{"compound": "Cs2La2PaS6", "space_group": "C2/m", "method": "ML-HSE06 hybrid DFT", "formation energy [eV/atom]": -2.05}
{"compound": "amorphous La16Al11.5Si5.2Ta4.5O62.8", "method": "ML-r2SCAN meta-GGA", "remark": "a learned potential made the glass", "predicted gap with tail states [eV]": 4.29}
{"compound": "NaCrTiO4", "space_group": "P2_1/c, No. 14", "method": "ML-r2SCAN meta-GGA", "shear modulus [GPa]": 72}
{"compound": "Hf(0001) on PbWO4(101) (scheelite structure)", "method": "ML-r²SCAN+rVV10 with HSE06 band edges", "electron barrier [eV]": 1.21}
{"compound": "BeGeN2", "space_group": "I-42d, No. 122", "system": "iron atom occupying a beryllium lattice site", "method": "ML-r²SCAN with HSE06 band edges", "remark": "further charges may be stable", "transition level above valence band (0/-1) [eV]": 4.16}
{"compound": "Zr5Ir7S24", "space_group": "Pc, No. 7", "system": "neutral zirconium vacancy, zirconium-rich environment", "method": "ML-r2SCAN meta-GGA", "formation energy [eV]": 6.63}
{"compound": "AcPd2Cd", "space_group": "Fm-3m, No. 225", "method": "ML-r2SCAN meta-GGA", "formation energy [eV/atom]": -0.62}
{"compound": "HgYSbTe", "space_group": "R3m, No. 160", "system": "silicon atom occupying an yttrium lattice site", "method": "ML-DD-RSH-CAM", "remark": "further charges may be stable", "transition level above valence band (0/-1) [eV]": 0.33}
{"compound": "Li2PbGeO4", "space_group": "Pmn2_1, No. 31", "system": "temperature: 300 K", "method": "ML-r2SCAN meta-GGA", "isotopically pure lattice thermal conductivity [W/(m K)]": 2.62}
{"compound": "ZnC2S4", "space_group": "P2_1/c, No. 14", "system": "silver atom occupying a sulfur lattice site, at the allowed chemical potentials that minimize its formation energy", "method": "ML-r²SCAN with HSE06 band edges", "remark": "further charges may be stable", "formation energy with Fermi level in mid gap [eV]": 2.27}
{"compound": "zinc(0001) on a corundum-type indium oxide (01−12) substrate", "method": "ML-r²SCAN+rVV10", "remark": "this method failed a lab check", "work of separation [J/m²]": 1.24}
{"compound": "K2CaCdAs2", "space_group": "P-4m2, No. 115", "method": "ML-r²SCAN+rVV10", "mean lattice thermal conductivity with one isotope of each element at 300 K by the Boltzmann equation in r2SCAN [W/(m K)]": 1.82}
{"compound": "lead telluride (110)/chromium disilicide (10-10) heterointerface", "method": "ML-r²SCAN+rVV10 with HSE06 band edges", "valence offset (film less substrate) [eV]": -0.34}
{"compound": "Ba2Rh6SnAs", "space_group": "R-3", "method": "ML-r2SCAN meta-GGA", "bulk modulus [GPa]": 105}
{"compound": "W2TiSe4", "space_group": "C2/c, No. 15", "system": "temperature: 300 K", "method": "ML-r²SCAN+U", "isotopically pure lattice thermal conductivity [W/(m K)]": 6.3}
{"compound": "amorphous Mg20.5Si15.6Sc4.9O59", "method": "ML-r2SCAN meta-GGA", "remark": "a learned potential made the glass", "formation energy [eV/atom]": -3.03}
{"compound": "erbium(10-11) deposited on ditungsten carbide (101)", "method": "ML-r²SCAN+rVV10", "remark": "this method failed a lab check", "work of separation [J/m²]": 4.16}
{"compound": "interface of In0.75Al0.25As with AlAs0.375Sb0.625, strained to InP (001)", "method": "ML-HSE06 + SOC", "remark": "this method failed a lab check", "electron barrier from the first layer into the second [eV]": 0.74}
{"compound": "amorphous Hf22.8Ta4.8Nb2.9Zr1.6O67.9", "method": "ML-r²SCAN+rVV10", "remark": "a learned potential made the glass", "density [g/cm³]": 8.59}
{"compound": "PbY2S4", "space_group": "Cmcm, No. 63", "method": "ML-r²SCAN and r²SCAN+rVV10", "static dielectric constant": 38.3}
{"compound": "rhombohedral germanium telluride (11-20) deposited on beryllium sulfide (110)", "method": "ML-r²SCAN+rVV10", "remark": "this method failed a lab check", "work of separation [J/m²]": 0.21}
{"compound": "ordered Sc5Sb1.5As1.5", "space_group": "P-62m, No. 189", "method": "ML-r2SCAN meta-GGA", "plasma frequency [eV]": 2.34}
{"compound": "(110) MgInAlF6 surface", "space_group": "P312, No. 149", "system": "from the bulk band edges", "method": "ML-HSE06 hybrid DFT", "ionization energy [eV]": 7.18}
{"compound": "interface of GaAs0.4375Sb0.5625 with Hg0.125Zn0.875S0.4375Te0.5625, strained to In0.125Ga0.875Sb (110)", "method": "ML-HSE06 + SOC", "remark": "this method failed a lab check", "hole barrier from the first layer into the second [eV]": 0.68}